crystal & symmetry & functional & result \\
\hline
GeOSiSn & No. 71 & ML-r2SCAN & shear modulus 28 GPa \\
AlMn2RuW4 & No. 166 & ML-r2SCAN & formation energy 0.0 eV/atom \\